Estimates, from a fitted model

For each compound: ML-estimated energy gap [eV]; ML-estimated ε_0; ML-estimated melting point [K]; ML-estimated thermal conductivity [W/(cm K)]
Cs0.5Li3.5NCl = 2.7 10 904 0.0156
CrPb2SeS4 = 0.9 29 1076 0.0088
Gd2O2.8Ga0.2 (C2/m, No. 12) = 5.1 19 2268 0.0216
CeS1.96Te0.04 = 1.9 17 1874 0.0175
K0.2Na0.8GaSe2 = 2.7 11 1012 0.0123
CsNaGe0.25Ti0.75O3 (Cmcm, No. 63) = 4.2 11 1248 0.0114
CuGa0.6Al0.4S2 = 2.8 8 1478 0.0315
FeBi(TeO3)3 = 2.4 21 1039 0.0146
Ge0.85Sn0.15Te (R3m, No. 160) = 0.60 100 830 0.0112
Zn0.04Cd0.96O = 2.5 19 1539 0.056
Hf0.8Zr0.2O2 = 5.3 21 2757 0.0445
Sm3Au(SO)3 = 1.8 19 1681 0.0192
BaGa0.94Fe0.06O3 = 2.6 14 1637 0.0288
AgLaSiSe4 = 2.4 13 1272 0.0069
K3Ta2As0.1P0.9Se11 = 1.7 11 945 0.0067
RbAlMo1.92Te0.08O8 = 4.0 6.5 1257 0.0251